Predictions of a model fitted to DFT for known or invented materials (not first-principles results).

Calculations on Sb incorporated on the Sc sublattice in YScO$_{3}$ [P6$_{3}$cm, hexagonal] with ML-DD-RSH-CAM (remark: further charges may be stable) yield a (1+/0) defect level above the top of the valence band of 3.95 eV.
Calculations on cubic TaN (100) with a hexagonal MoS$_{2}$ (0001) overlayer, lattice match 2 with ML-r2SCAN+rVV10 (remark: this method failed a lab check) yield an ideal work of separation of 1.01 J/m2.
With ML-r2SCAN+rVV10, we obtain for the (110) Ag$_{2}$GeS$_{2}$Se surface [Cmc2$_{1}$, orthorhombic] (from the bulk band edges) an ionization energy of 5.77 eV.
With ML-r2SCAN meta-GGA, we obtain for the (51$\bar{2}$) Sr$_{8}$Ti$_{3}$Nb$_{6}$P$_{4}$ surface [Cm, monoclinic] an electron work function of 2.75 eV.
With ML-r2SCAN+rVV10, we obtain for HgZn$_{2}$Te$_{2}$Se [Cmc2$_{1}$, orthorhombic] (at 300 K) a lattice contribution to thermal conductivity in the isotopically pure limit of 1.51 W/m-K.
Calculations on diffusion of interstitial S in RhSbS [P2$_{1}$3, cubic] (path: the easiest) with ML-HSE06 on a learned potential's paths yield a barrier height for migration of 0.93 eV.
Calculations on Li/GaN (0001) with ML-r2SCAN meta-GGA yield an interfacial energy σ of 0.24 J/m2.
With ML-HSE06 hybrid DFT, we obtain for SrCa2MgTe4 [P21/c] an estimated band gap of 2.47 eV.